Output of a DFT surrogate for possibly hypothetical materials.

[ML-r2SCAN+rVV10] ordered Mg0.5Zn0.5Te (Pna21): largest phonon band gap = 64 cm^-1
[ML-r2SCAN] Ba(SbF6)F (P-1), at 300 K: volumetric heat capacity at constant volume = 2.27 MJ/(m³ K)
[ML-r2SCAN] Ag2S3SeSiSr (P1): sub-bandgap reflectance = 0.179
[ML-r2SCAN with HSE06 band edges] FMg2N (I41/amd), rhodium substituting for magnesium (Rh_{Mg}), in the growth that favours it most (remark: further charges may be stable): defect formation energy of the +2 charge state for E_F at the valence band edge = -0.11 eV